A fitted model's guesses for possibly hypothetical materials (not calculations)

ML-r²SCAN+rVV10 run on amorphous Sb35P34B31 oxide (remark: a learned potential made the glass) finished: Young modulus = 52.0 GPa
ML-r2SCAN meta-GGA run on Zr9Mn2Bi3Pd3 (space group I41/acd), (100) surface finished: surface energy = 1.25 J/m2